# Surrogate-model predictions for known or invented materials

Formula	Symmetry	Functional	Remark	Estimated bandgap energy [eV]
rhombohedral Mn11CoGe3Bi	R3m	ML-r2SCAN meta-GGA	-	0.00
SrMg2Ir	Cmce	ML-r2SCAN meta-GGA	-	0.00
orthorhombic Sr2TmTaO6	Imm2	ML-r2SCAN meta-GGA	4f levels left out	4.12
orthorhombic Sn7Te3	Amm2	ML-r2SCAN+rVV10	-	0.00